Machine-learning estimates for materials that may not exist:

Within ML-r2SCAN meta-GGA, Cu2Ni4IrPt2 (P1) is found to have a formation energy of -0.02 eV per atom.